| Crystal | Space group | Functional | Remark | Result |
|---|---|---|---|---|
| glassy Si<sub>0.711</sub>C<sub>0.211</sub>N<sub>0.078</sub>:H (10 at.% H, ρ = 1.817 g/cm³) | - | ML-r2SCAN+rVV10 | a learned potential made the glass | Young modulus 72 GPa |
| LiBrO3 | R-3c | ML-r2SCANh | - | predicted energy gap 5.53 eV |